Calculated results with some random noise added

Q: What does approximate HSE06 give for a nearest-neighbor pair of Ca replacing a Hf atom and an Al_Hf substitution in monoclinic HfO2 (space group P21/c) (remark: the host may rearrange around Al_Hf–Ca_Hf(0); the host may rearrange around Al_Hf(+1); the host may rearrange around Ca_Hf(0))?
A: The binding energy (positive if they attract) (Fermi level at the host's own trapped hole's level) is 1 eV.